Output of a DFT surrogate for possibly hypothetical materials (not simulated directly)

Formula, Method, Remark, Formation energy [eV/atom]
non-crystalline SiSbSe (atomic ratio Si:Sb:Se = 16:17:67), ML-r2SCAN+D3, a learned potential made the glass, -0.28